Machine-learning estimates, not calculations

crystal & space group & system & theory & remark & result \\
\hline
AlAs & F-43m & Ru migration by the interstitial mechanism, zinc-blende, charge +2 & ML-r2SCAN & - & migration barrier 1.46 eV \\
diamond (C) & - & F-Sb pair (F_C–Sb_C) & ML-predicted HSE06 & - & binding energy Eb (positive means attraction) for F_C^{2-} + Sb_C^{+} + e⁻ → (F_C–Sb_C)^{2-} 6.58 eV \\
monoclinic HfO2 & - & Ag-Li pair (Ag_Hf–Li_Hf) & surrogate HSE06 & shallow levels aren't counted & trap level Et − Ev (4−/3−) 2.25 eV \\
argutite (GeO2) & - & W-N pair (W_Ge–N_i) & ML-predicted HSE06 & - & binding energy Eb (positive means attraction) for W_Ge^{+} + N_i^{-} → (W_Ge–N_i)^{0} 1.43 eV \\
4H-CSi & - & O-Sn pair (O_C–Sn_C) & surrogate HSE06 & - & binding energy Eb (positive means attraction) for neutral pair from neutral constituents 1.39 eV \\
O4SiZr & No. 141 & Cd-P pair (Cd_Zr–P_O) & estimated HSE06 & - & binding energy Eb (positive means attraction) for Cd_Zr^{2-} + P_O^{5+} → (Cd_Zr–P_O)^{3+} 4 eV \\
bixbyite In2O3 & - & Ca-N pair (Ca_In–N_O) & ML-predicted HSE06 & - & binding energy Eb (positive means attraction) for Ca_In^{0} + N_O^{4+} → (Ca_In–N_O)^{4+} 2.26 eV \\
BeO & P63mc & Lu migration by the interstitial mechanism, wurtzite, charge +3 & ML-r2SCAN & - & migration barrier 2.21 eV \\
gallium arsenide GaAs & - & Ag-B pair (Ag_Ga–B_Ga) & estimated HSE06 & shallow levels aren't counted & trap level Et − Ev (2−/−) 0.62 eV \\
titanium carbide TiC & No. 225 & Ag–vacancy pair moving on the C sublattice, rock-salt & estimated r2SCAN & - & migration barrier 4.69 eV \\
monoclinic Ga2O3 & - & Hf-Ta pair (Hf_Ga–Ta_Ga) & ML-estimated HSE06 & - & binding energy Eb (positive means attraction) for Fermi level at the host's own trapped hole's level -0.62 eV \\
alpha-Al2O3 & R-3c & vacancy of O next to interstitial Cu & ML-HSE06 & shallow levels aren't counted & trap level Et − Ev (+/2+) 3.01 eV \\